amorphous Si69Sr22Mo9 oxide
functional: ML-r2SCAN+rVV10
remark: a learned potential made the glass
formation energy: -3.01 eV per atom

amorphous Si66Ca18La16 oxide
functional: ML-r2SCAN+rVV10
remark: a learned potential made the glass
formation energy: -3.20 eV per atom

amorphous Zr<sub>0.78</sub>La<sub>0.22</sub>O<sub>0.98</sub>N<sub>0.6</sub>
functional: ML-r2SCAN+rVV10
remark: a learned potential made the glass
formation energy: -2.89 eV per atom

amorphous Ge<sub>52</sub>Se<sub>13</sub>S<sub>35</sub> (at.%)
functional: ML-r2SCAN+rVV10
remark: a learned potential made the glass
formation energy: -0.13 eV per atom

amorphous As39Sb10Se51
functional: ML-r2SCAN+rVV10
remark: a learned potential made the glass
formation energy: -0.04 eV per atom

amorphous Nb50Si28Al14Zr8 oxide
functional: ML-r2SCAN+rVV10
remark: a learned potential made the glass
formation energy: -2.97 eV per atom

amorphous Ga<sub>29</sub>Si<sub>9</sub>Sb<sub>10</sub>Te<sub>52</sub> (at.%)
functional: ML-r2SCAN+rVV10
remark: a learned potential made the glass
formation energy: -0.17 eV per atom

amorphous Sb<sub>27</sub>Te<sub>16</sub>Se<sub>57</sub> (at.%)
functional: ML-r2SCAN+rVV10
remark: a learned potential made the glass
formation energy: -0.08 eV per atom

amorphous Mg72Zn19Se9 oxide
functional: ML-r2SCAN+rVV10
remark: a learned potential made the glass
formation energy: -2.53 eV per atom

amorphous Ge<sub>35</sub>As<sub>6</sub>Sb<sub>11</sub>Se<sub>48</sub> (at.%)
functional: ML-r2SCAN+rVV10
remark: a learned potential made the glass
formation energy: -0.11 eV per atom

amorphous Sn<sub>0.92</sub>W<sub>0.04</sub>Mg<sub>0.04</sub>O<sub>0.58</sub>N<sub>0.95</sub>
functional: ML-r2SCAN+rVV10
remark: a learned potential made the glass
formation energy: -0.74 eV per atom

amorphous As38Te56Zr6
functional: ML-r2SCAN+rVV10
remark: a learned potential made the glass
formation energy: 0.03 eV per atom